Rough figures, taken from calculations and perturbed at random.

Approximate r²SCAN puts the diffusion activation energy Q for the Pd–vacancy pair moving on the Ti sublattice in titanium (Ti) (P63/mmc, hcp) at 3.64 eV.
The short answer is that the approximate r²SCAN diffusion activation energy Q for the Cu–vacancy pair moving on the Nb sublattice in columbium (Nb) (Im-3m, bcc) is 3.66 eV.
The predicted diffusion activation energy Q for the Si–vacancy pair moving on the Mo sublattice in molybdenum (Mo) (Im-3m, bcc), using approximate r²SCAN, is 4.5 eV.
Approximate r²SCAN predicts the diffusion activation energy Q for the Ru–vacancy pair moving on the Ag sublattice in metallic silver (Ag) (Fm-3m, fcc) to be about 1.7 eV.
The diffusion activation energy Q for the vanadium–vacancy pair moving on the Ag sublattice in metallic silver (Ag) (Fm-3m, fcc), according to approximate r²SCAN, is about 1.06 eV.
Approximate r²SCAN diffusion activation energy Q for the Ag–vacancy pair moving on the Ru sublattice in elemental ruthenium (Ru) (P63/mmc, hcp): about 4.96 eV.
Approximate r²SCAN predicts the diffusion activation energy Q for the Mg–vacancy pair moving on the Ag sublattice in metallic silver (Ag) (Fm-3m, fcc) to be about 1.46 eV.
Approximate r²SCAN | W migration by the vacancy mechanism in Ni (Fm-3m, fcc, on Ni's site, paired with a vacancy of Ni) | diffusion activation energy Q | about 2.98 eV
In the case of Ru migration by the vacancy mechanism in Au (Fm-3m, fcc, on Au's site, paired with a vacancy of Au), the diffusion activation energy Q from approximate r²SCAN is about 1.62 eV.
